Rough figures, taken from calculations and perturbed at random

With approximate DFT-HSE06, we obtain for an Al vacancy defect paired with an Y atom occupying an Al lattice site in alpha-Al2O3 (remark: Y_Al–v_Al can rearrange into a lower defect; v_Al can rearrange into a lower defect) an Eb (positive if bound) for Y_Al^0 + v_Al^-1 → (Y_Al-v_Al)^-1 of 1.03 eV.
With approximate DFT-HSE06, we obtain for a Ge atom occupying a Ga lattice site paired with a Ca atom occupying a Ga lattice site in β-Ga2O3 (space group C2/m) an Eb (positive if bound) for EF = Ev + Eg/2 of 0.25 eV.
With approximate DFT-HSE06, we obtain for Cd migration by the vacancy mechanism in CaF2 (space group Fm-3m) (fluorite-type, on Ca's site, paired with a vacancy of Ca, charge -2) a 3D migration barrier of 2.14 eV.
With approximate DFT-HSE06, we obtain for interstitial Ca diffusion in ordered Si0.5Ge0.5 (space group F-43m) (ordered zinc-blende, doubly positive) a 3D migration barrier of 1.75 eV.